Estimates, from a fitted model

# ML-estimated phonon thermal conductivity [W m⁻¹ K⁻¹]; ML-estimated formation enthalpy [eV/atom]
GaCu$_{0.69}$Ag$_{0.31}$Te$_2$ | 2.74 -0.34
CdAlPS (R3m, no. 160) | 12.0 -0.82
Nb$_{0.58}$V$_{0.42}$C | 69 -0.64
AgFeAs | 1.98 -0.03
Pb0.1Sn0.9S0.92 | 0.72 -0.49
BaTe2Au2 | 0.68 -0.80
Lu$_{0.94}$Fe$_4$Sb$_{10.863}$P$_{1.207}$ | 1.43 -0.22
Eu$_{0.96}$Fe$_{3.8}$Sb$_{11.94}$Os$_{0.2}$ | 1.54 -0.21